Calculated results with some random noise added

When C occupying one P site paired with one P atom in place of a host In atom at nearest-neighbour distance in zinc-blende InP is calculated with approximate HSE06, the transition level for +1/0 relative to the VBM is 0.93 eV.

When Hf on Al's site next to a vacancy of Al in alpha-Al2O3 is calculated with approximate HSE06 (remark: v_Al can rearrange into a lower defect), the binding energy in the neutral charge state is 6.81 eV.

When the Ga vacancy beside Sn on the Ga site in β-Ga2O3 is calculated with approximate HSE06 (remark: Sn_Ga–v_Ga can rearrange into a lower defect; v_Ga can rearrange into a lower defect), the binding energy (positive if they attract) (Sn_Ga(+1) + v_Ga(-3) → Sn_Ga–v_Ga(-2)) is 1.58 eV.

We ran approximate HSE06 on a nearest-neighbor pair of Mg in place of one Hf atom and La replacing a Hf atom in polar orthorhombic HfO2 (Pca21) (remark: the host may rearrange around La_Hf–Mg_Hf(+1); the host may rearrange around Mg_Hf(+1)) and found that its reaction energy gain for La_Hf(0) + Mg_Hf(+1) → La_Hf–Mg_Hf(+1) is 1.27 eV.

When a Cl atom at an interstitial site beside C substituting for Si in silicon is calculated with approximate HSE06, the pair binding energy (C_Si(0) + Cl_i(+1) → C_Si–Cl_i(+1)) is 0.55 eV.

When one Si atom in place of a host B atom immediately neighbouring Al occupying one B site in hexagonal BN is calculated with approximate HSE06, the +1/0 charge-state transition energy above the VBM is 3.02 eV.

We ran approximate HSE06 on a H interstitial beside Ga replacing a Ti atom in rutile TiO2 (remark: sensitive to the host's soft mode) and found that its reaction energy gain for Ga_Ti(-1) + H_i(0) → Ga_Ti–H_i(-1) is 0.14 eV.

We ran approximate HSE06 on Hf on Al's site next to interstitial N in wurtzite AlN and found that its thermodynamic charge transition level (0/-2) from the valence band is 4.94 eV.

When the O-on-N substitution and the N vacancy side by side in Si2N2O (Cmc21) is calculated with approximate HSE06 (remark: v_N can rearrange into a lower defect), the energy gain upon O_N(+1) + v_N(+1) → O_N–v_N(+2) is -0.41 eV.

When a complex of In substituting for Ga and Mg on the Ga sublattice at nearest-neighbour separation in zinc-blende GaAs (F-43m) is calculated with approximate HSE06, the energy lowering upon pairing, In_Ga(0) + Mg_Ga(-1) → In_Ga–Mg_Ga(-1) is 0.37 eV.

We ran approximate HSE06 on Mg in place of one In atom paired with Ti substituting for In in bixbyite In2O3 and found that its (+1/0) level measured from the valence band maximum is -0.11 eV.

We ran approximate HSE06 on substitutional Mn on the Ga site and substitutional Cd on the Ga site on neighbouring sites in wurtzite GaN and found that its thermodynamic -1/-2 level above the valence band is 2.82 eV.

When a nearest-neighbor pair of Ca in place of one Zr atom and an Al_Zr substitution in m-ZrO2 is calculated with approximate HSE06 (remark: the host may rearrange around Al_Zr–Ca_Zr(+1); a lower state of Al_Zr–Ca_Zr(+1) may be missing; the host may rearrange around Al_Zr–Ca_Zr(0)), the ε(+1/0) referenced to the valence band edge is 0.74 eV.

When Ga_Zn bound to a nearest-neighbour Zn vacancy in charge state -1 in wurtzite ZnO is calculated with approximate r2SCAN, the energy barrier for diffusion (excluding formation) (within the (0 0 1) plane) is 1.18 eV.

We ran approximate HSE06 on Be on C's site next to Mg on C's site in cubic diamond (C) and found that its depth of the -1/-2 level below the CBM is 2.01 eV.

When an Al_Si substitution in hafnon, HfSiO4 is calculated with approximate HSE06, the position of the 0/-1 level above the VBM is 0.91 eV.

When a complex of La substituting for Zr and Mg substituting for Hf in HfZrO4 (Pc) (an ordered alloy) is calculated with approximate HSE06 (remark: the host may rearrange around La_Zr–Mg_Hf(-1)), the transition level above valence band (-1/-3) is 1.8 eV.

We ran approximate HSE06 on a complex of N in place of one S atom and a S vacancy in 2H-MoS2 (P63/mmc) (remark: N_S–v_S(-2) has its parts in two layers; at or just beyond a band edge in HSE06) and found that its -1/-2 thermodynamic level (from VBM) is 1.12 eV.

We ran approximate r2SCAN on migration of interstitial N in Ta (Im-3m) (bcc) and found that its migration enthalpy (in all three dimensions) is 1.21 eV.

We ran approximate r2SCAN on Mo_Ru + V_Ru complex in hcp Ru and found that its hopping barrier for long-range diffusion (in all three dimensions) is 2.38 eV.

We ran approximate HSE06 on a carbon vacancy beside germanium on the silicon site in 4H-SiC (P63mc) and found that its binding energy (attraction positive) for Ge_Si(0) + v_C(-2) → Ge_Si–v_C(-2) is 0.4 eV.

When Sn substituting for In beside Si on the In site in CuAu-I ordered InGaAs2 (P-4m2) (an ordered alloy) is calculated with approximate HSE06, the charge-neutral pair binding energy is -0.25 eV.

We ran approximate HSE06 on a Ga atom occupying a Ge site in tetragonal GeO2 and found that its thermodynamic 0/-1 level above the valence band is -0.05 eV.

We ran approximate HSE06 on a complex of B replacing a Si atom and Ga replacing a Si atom in α-quartz SiO2 and found that its binding energy (positive if they attract) (B_Si(0) + Ga_Si(-1) → B_Si–Ga_Si(-1)) is 0.9 eV.